Calculated results with some random noise added

We ran approximate r²SCAN on Hf migration by the interstitial mechanism in La2O3 (space group P-3m1) (hexagonal, charge +4) and found that its 2D migration barrier in the (0 0 1) plane is 1.65 eV.